Estimates, from a fitted model

# ML-estimated band gap [electron volts]; ML-estimated melting point [K]
Cs2MgGe3Te8, 0.97 815
Ho2C2O7, 6.36 1528
Zn4Sb2I3, 2.07 912
NaTiCu3Se4, 1.79 1150
Co3Te2Mo0.8Cr0.2O10, 2.72 1199
Sr3Ti3Bi4Te4Se11, 0.43 1172
CsSmCdO3, 3.61 1620
Al0.88Ga0.12As, 2.25 1712